These notes report only estimates from a machine-learned model of what the named methods would give, not calculations or measurements. Some random noise has been added.

Modelling a Be<sub>Ge</sub>-Zn<sub>i</sub> pair in diamond-cubic Ge with estimated HSE06, one finds that the binding energy E<sub>b</sub> (neutral pair from neutral constituents, isolated defects minus complex) is about 1.9 eV.
The entry for the complex formed by a boron-for-calcium substitution and tantalum at an interstitial site in cubic CaF$_{2}$ records the estimated HSE06 association energy for neutral pair from neutral constituents (positive means attraction) as 1.66 eV.
Next is antimony occupying one Si site at the plane of contact between YSb and Si(001) (remark: an idealized interface), where estimated r2SCAN puts the minimum segregation energy (interface minus semiconductor interior, at the most favourable site) at -1.6 eV.
Within the estimated r²SCAN+rVV10 approximation, the work of separation (relaxed, with the impurity staying on whichever surface gives the lower energy) for Pd(111) bonded to PtCoO2(01-12) (delafossite structure) with sulfur impurities at 9.7e14 cm⁻² in between (remark: this method has passed no lab check, and failed one on pairs that react) takes the value 1.1 J/m².
Note on the zinc–tin complex (Zn_Si–Sn_Ge) in zinc-blende SiGe (an ordered alloy): binding energy (neutral pair from neutral constituents, positive = bound) with estimated HSE06 is 0.34 eV.
The short answer is that the estimated HSE06 complex binding energy (neutral pair from neutral constituents, energy cost of separating the pair) for a defect pair of S-site Bi and an Al interstitial in 2H-MoS2 (P6_3/mmc, #194) is 0.6 eV.
Within the estimated HSE06 approximation, the complex binding energy (neutral defects, energy cost of separating the pair) for the platinum-copper pair (Pt$_{i}$–Cu$_{Si}$) in zincblende Si$_{0.5}$Ge$_{0.5}$ (F$\bar{4}$3m, #216, modeled as an ordered alloy) takes the value 1.7 eV.
The table lists the estimated r2SCAN interfacial segregation energy (energy at the preferred interface site, taking the semiconductor interior as zero) for the Zn_i defect where ZrGe2 (C49) meets SiGe(001) (remark: an idealized interface) as -2.02 eV.
The predicted interfacial work of separation for the interface between Pd(111) and ZnWO4(010) (wolframite structure) containing 1.1e15 atoms/cm² of oxygen (remark: this method failed a lab check: a work of adhesion's change between two substrates), using estimated r²SCAN+rVV10, is about 0.4 J/m².
Turning to the aluminum interstitial at the Pt2Sn3/Si(001) interface (remark: an idealized interface), the estimated r2SCAN segregation energy amounts to -2.60 eV.
Result for the La_{Ge}-As_{Ge} associate in diamond-cubic Ge (#227), estimated HSE06 level, binding energy E_b (neutral defects, positive = bound): 2.0 eV.
